The numbers that follow are not calculations or measurements: all are machine-learned estimates of what the specified method would give. Some random noise has been added.

The estimated r2SCAN value of the work of separation (relaxed separated slabs minus the joined interface, per unit area, with the impurity on its preferred side) for the Pd(111)/Ti-ended TiB2(0001) (aluminium diboride structure) interface with 5.4 N atoms per square nanometre (remark: not checked against measurements) is 2.8 J/m².
We report the estimated r2SCAN solute segregation energy (energy with the dopant at its preferred interface site less that with it in the semiconductor) for the vanadium interstitial where Cu meets Si(001) (remark: an idealized interface) as -1.13 eV.
The estimated r2SCAN+rVV10 work of separation (relaxed separated slabs minus the joined interface, per unit area, with the impurity on its preferred side) for Ta-ended TaB2(0001) (aluminium diboride structure) covered first with 5.1 atoms of Mn per square nanometre and then with Pb(001) (remark: this method has passed no lab check, and failed one on pairs that react) is 3.13 J/m2.
The estimated r2SCAN relaxed interfacial work of separation for the interface between Cu(111) and TiN(001) (rock salt structure) containing 7.0 atoms/nm² of P (remark: not checked against measurements) is 0.7 J/m².
The estimated r2SCAN prediction for the interface segregation energy of one Ni atom in an interstitial position at the SiGe(001) face beneath a layer of amorphous Ti0.6Zn0.4O1.6 (remark: an idealized interface; a learned potential made the glass) is -0.4 eV.
With exchange and correlation described by estimated HSE06, the pairwise binding energy for one Mn atom in place of a host Ge atom immediately neighbouring the Pd_Ge substitutional defect in Ge (remark: all defects neutral) is 0.69 eV.
Question: For interstitial Ni captured by a vacancy left by a missing O atom in θ-Al2O3 (remark: all defects neutral), what is the defect-defect binding energy in estimated HSE06? Answer: 3.7 eV.
Result for the nearest-neighbour pair of a single Au interstitial and an interstitial C atom in SiGe (F-43m), estimated HSE06 level, neutral-pair binding energy: 1.41 eV.
Using estimated HSE06, we find that the neutral-pair binding energy for an empty O lattice site next to Mn at an interstitial site in zircon, ZrSiO4 is about 2.8 eV.
For reference, the estimated HSE06 pair binding energy (neutral charge states, negative if unbound) for an adsorbed S atom paired with an extra Pt atom on the monolayer at nearest-neighbour distance in monolayer WSe2 is 2.5 eV.
We consider the Zn(0001)-on-AlF3(11-20) (rhombohedral trifluoride structure) interface carrying a sheet density of 3.6e14 Al atoms per cm² (remark: not checked against measurements), for which the estimated r2SCAN interfacial work of separation (both surfaces relaxed, impurity retained by the one that binds it more strongly) is 0.54 J/m².
The estimated HSE06 data give the neutral-pair binding energy (positive when the pair is more stable than its separate neutral parts) for the 1NN complex of the F_Ge substitutional defect with Sn on the Ge sublattice in germanium as 0.8 eV.
Note that the estimated r2SCAN interfacial segregation energy for the S-on-Si substitution where PdSn4 meets Si(110) (remark: an idealized interface) is -2.2 eV.
